Machine-learning estimates for materials that may not exist (not calculations):

ML-HSE06 on a learned potential's paths predicts that Mg interstitial migration in orthorhombic MgAl2O4 (Imma) (ion charge: 2, path: the easiest) has a migration energy barrier of 0.4 eV.